Neural-network predictions for real and hypothetical materials (not first-principles results).

- NiP on ZnO(000-1): ML-r2SCAN with HSE06 band edges (remark: this method failed a lab check) electron Schottky barrier -0.05 eV
- lithium fluoride (100) on a titanium disilicide (010) [Cmcm] substrate: ML-r2SCAN+rVV10 (remark: this method failed a lab check) W_sep 0.76 J/m²